# Properties predicted by machine learning for real and hypothetical materials

We ran ML-r2SCAN on Pd3Fe on amorphous HfO2 (remark: a learned potential made the glass; this method failed a lab check) and found that its effective work function of the metal on the dielectric is 4.73 eV.
We ran ML-r2SCAN on MgW on amorphous HfO2 (remark: a learned potential made the glass; this method failed a lab check) and found that its effective work function of the metal on the dielectric is 3.31 eV.
When HfLa on amorphous ZrO2 is calculated with ML-r2SCAN (remark: a learned potential made the glass; this method failed a lab check), the effective work function of the metal on the dielectric is 3.58 eV.
When AlAu deposited on ZrO2, with 7 O/nm² at the interface is calculated with ML-r2SCAN (remark: a learned potential made the glass; this method failed a lab check), the effective work function of the metal on the dielectric is 3.98 eV.
When crystalline Nb3MoC4 deposited on Al2O3 is calculated with ML-r2SCAN (remark: a learned potential made the glass; this method failed a lab check), the effective work function of the metal on the dielectric is 4.10 eV.
We ran ML-r2SCAN on LuRu on amorphous HfSiO4 with 4.5 O/nm² between them (remark: a learned potential made the glass; this method failed a lab check) and found that its effective work function of the metal on the dielectric is 4.01 eV.
When Ti3Ga deposited on Al2O3 is calculated with ML-r2SCAN (remark: a learned potential made the glass; this method failed a lab check), the effective work function of the metal on the dielectric is 3.80 eV.
When crystalline W3Ir deposited on Al2O3 is calculated with ML-r2SCAN (remark: a learned potential made the glass; this method failed a lab check), the effective work function of the metal on the dielectric is 4.62 eV.